# ML estimates for possibly hypothetical materials (not calculations)

When a-As14Ga9S69Sb8 is calculated with an ML model of a learned potential, the density is 3.08 g/cm³. When amorphous Si55Al25La20 oxynitride with 33% N is calculated with an ML model of a learned potential, the density is 3.68 g/cm³. We ran an ML model of a learned potential on a-S21Sb25Se42Si12 and found that its density is 4.02 g/cm³. We ran an ML model of a learned potential on amorphous Si62Al38 oxynitride with 36% N and found that its density is 2.75 g/cm³. When a-Si0.52Ta0.27Al0.21OxNy (N/(N+O) = 0.24) is calculated with an ML model of a learned potential, the density is 4.12 g/cm³. We ran an ML model of a learned potential on a-Mg0.55Si0.34Ta0.11OxNy (N/(N+O) = 0.23) and found that its density is 3.70 g/cm³. We ran an ML model of a learned potential on a-As66S34 and found that its density is 3.65 g/cm³. When a-Ge0.59Mg0.41OxNy (N/(N+O) = 0.33) is calculated with an ML model of a learned potential, the density is 3.64 g/cm³. We ran an ML model of a learned potential on a-Si0.77Ti0.23O2 and found that its density is 2.41 g/cm³. We ran an ML model of a learned potential on amorphous Si55Al32Y9Sr4 oxide and found that its density is 2.73 g/cm³. When amorphous S71Mg29 oxide is calculated with an ML model of a learned potential, the density is 2.88 g/cm³. We ran an ML model of a learned potential on a-As6Ga25Se27Te42 and found that its density is 5.05 g/cm³. When a-Y2O3-La2O3-SiO2 (30.5 mol% SiO2 and 26.3 mol% La2O3, balance Y2O3) is calculated with an ML model of a learned potential, the density is 5.10 g/cm³. We ran an ML model of a learned potential on a-Al0.42Si0.43Sr0.1Mg0.05OxNy (N/(N+O) = 0.06) and found that its density is 2.81 g/cm³. We ran an ML model of a learned potential on amorphous Si65Al30Ta5 oxide and found that its density is 2.58 g/cm³. When amorphous Al66Mg26Ti8 oxide is calculated with an ML model of a learned potential, the density is 2.96 g/cm³. When a-La2O3-SiO2-Al2O3 (42.9 mol% La2O3 and 7.5 mol% Al2O3, balance SiO2) is calculated with an ML model of a learned potential, the density is 4.91 g/cm³. When amorphous Si70Sc25Ti5 oxynitride with 29% N is calculated with an ML model of a learned potential, the density is 2.86 g/cm³. We ran an ML model of a learned potential on amorphous Si53Al35Ti12 oxide and found that its density is 2.47 g/cm³. When a-Ga21Ge14Se9Te56 is calculated with an ML model of a learned potential, the density is 5.16 g/cm³. When a-SiO2-Sc2O3-MgO (15.4 mol% MgO and 9.9 mol% Sc2O3, balance SiO2) is calculated with an ML model of a learned potential, the density is 2.52 g/cm³. We ran an ML model of a learned potential on amorphous Si9Ge5Te51Se35 and found that its density is 4.72 g/cm³. We ran an ML model of a learned potential on a-Se65Si35 and found that its density is 3.00 g/cm³. When amorphous Si65Sc26Y9 oxynitride with 7% N is calculated with an ML model of a learned potential, the density is 2.91 g/cm³.